ML-r2SCAN meta-GGA gives BaMgPd<sub>2</sub>Ga<sub>4</sub> (space group Amm2, #38) a Drude plasma frequency of 4.48 eV.
ML-r2SCAN with HSE06 band edges gives Pd5In3 on ZnTe(001) (remark: this method failed a lab check) an electron Schottky barrier of 1.23 eV.
ML-r2SCAN+rVV10 with HSE06 band edges gives an Os(0001) contact to ML MoSi<sub>2</sub>N<sub>4</sub> (remark: this method failed a lab check) an electron Schottky barrier of 0.99 eV.
ML-r2SCAN meta-GGA predicts that ordered CeTa<sub>0.5</sub>Nb<sub>2.5</sub>Al<sub>2</sub>C<sub>4</sub> (space group P31m, #157) has a shear modulus μ of 116 GPa.
ML-r2SCAN with hybrid band edges gives amorphous Si0.7Zr0.3O1.45N0.36 on Ge (remark: a learned potential made the glass; this method failed a lab check) an electron tunneling barrier of 2.97 eV.
ML-HSE06 hybrid DFT gives SrZnCrF<sub>7</sub> (space group Pnma, #62) an optical permittivity ε<sub>opt</sub> of 2.28.
ML-r2SCAN meta-GGA predicts that the (101) Ta<sub>4</sub>Ga<sub>2</sub>C surface (space group Pbam, #55) has a surface energy γ of 2.54 J/m².
ML-r2SCAN meta-GGA predicts that Th<sub>4</sub>Mg<sub>3</sub> (space group I4/mmm, #139) has a bulk modulus B<sub>0</sub> of 48.1 GPa.
ML-r2SCAN meta-GGA predicts that Rb<sub>2</sub>ZnHfS<sub>4</sub> (space group Fddd, #70) has a bulk modulus B<sub>0</sub> of 17.7 GPa.
ML-r2SCAN meta-GGA gives MgCa7Te8 (space group F-43m) an electronic contribution to the dielectric constant from r2SCAN of 4.21.
ML-HSE06 hybrid DFT gives Ba4Zn6CO12 (space group Pna21) an optical permittivity ε<sub>opt</sub> of 3.35.
ML-r2SCAN with HSE06 band edges predicts that YSe on AlGaN2(10-10) (remark: this method failed a lab check) has an electron Schottky barrier of 1.63 eV.
ML-r2SCAN+D4 predicts that the (001) SbAsO<sub>3</sub> surface (space group Pnma, #62) has a surface energy γ of 0.14 J/m².
ML-r2SCAN+rVV10 predicts that Cd3ZnTe4 (space group P-4m2) has a shear modulus μ of 15.4 GPa.
ML-DFT (PBEsol) gives Fe<sub>6</sub>Si<sub>2</sub>Ge (space group P-62m, #189) a formation energy per atom of -0.23 eV per atom.
ML-r2SCAN meta-GGA predicts that Na2TlSb (space group Fm-3m) has an effective mass of holes of 0.145 m_0.